Machine-learning estimates, not calculations

Task: estimate the ML-estimated r2SCAN+rVV10 result for Heusler Co2MnSn (111) on orthorhombic BaSiO3 (001) (remark: this method failed a lab check: work of separation).
Answer: work of separation per unit area 1.08 J m-2

Q: What does ML-estimated r2SCAN+rVV10 give for tetragonal InGaSb2 (100) [zincblende (110)] on cubic ScF3 (110)?
A: The work of separation per unit area is 0.41 J m-2.

Task: estimate the ML-estimated r2SCAN+rVV10 result for trigonal Ta2C (0001) on hexagonal Ta2AlC (0001).
Answer: work of separation per unit area 6.93 J m-2

Task: estimate the ML-estimated r2SCAN+rVV10 result for kagome CoSn (0001) on cubic Rb2S (111) (remark: this method failed a lab check: work of separation).
Answer: work of separation per unit area 0.63 J m-2

Q: What does ML-estimated r2SCAN+rVV10 give for cubic YbHg (100) on paraelectric BaAl2O4 (0001) (remark: this method failed a lab check: work of separation)?
A: The work of separation per unit area is 1.7 J m-2.

Task: estimate the ML-estimated r2SCAN+rVV10 result for trigonal Sm2O2Se (01-11) on tetragonal SrS2 (100).
Answer: work of separation per unit area 0.76 J m-2

Task: estimate the ML-estimated r2SCAN+rVV10 result for cubic Sc3InN (111) on monoclinic Co2Al9 (101).
Answer: work of separation per unit area 3.08 J m-2

Q: What does ML-estimated r2SCAN+rVV10 give for hexagonal Hf (0001) on L12 ScRh3 (110)?
A: The work of separation per unit area is 5.86 J m-2.

Q: What does ML-estimated r2SCAN+rVV10 give for the Ta2O5 (100)–CuPd (110) interface (remark: this method failed a lab check: a work of adhesion's change between two substrates)?
A: The interface separation energy is 1.08 J m-2.

Task: estimate the ML-estimated r2SCAN+rVV10 result for D03 Fe3Al (100) on rutile RuO2 (110).
Answer: work of separation per unit area 4.3 J m-2

Q: What does ML-estimated r2SCAN+rVV10 give for orthorhombic Zr2Se (010) on hexagonal ZrNi3 (10-11)?
A: The work of separation per unit area is 4.1 J m-2.

Task: estimate the ML-estimated r2SCAN+rVV10 result for the Ti-ended CaTiO3 (010)–Pb (111) interface (remark: this method failed a lab check: a work of adhesion's change between two substrates).
Answer: interface separation energy 0.5 J m-2

Q: What does ML-estimated r2SCAN+rVV10 give for B2 ErMg (110) on MAX-phase Ti2AlN (0001)?
A: The work of separation per unit area is 3.15 J m-2.

Q: What does ML-estimated r2SCAN+rVV10 give for hexagonal Ta2AlC (0001) on monoclinic Zn2V2O7 (110) (remark: this method failed a lab check: work of separation)?
A: The work of separation per unit area is 3.04 J m-2.

Task: estimate the ML-estimated r2SCAN+rVV10 result for Be(0001) on YTaO4(−111) (M′-fergusonite structure) (remark: this method failed a lab check: a work of adhesion's change between two substrates).
Answer: interface separation energy 0.94 J m-2

Task: estimate the ML-estimated r2SCAN+rVV10 result for cubic PbTiO3 (100) on mullite-type Bi2Al4O9 (010).
Answer: work of separation per unit area 0.87 J m-2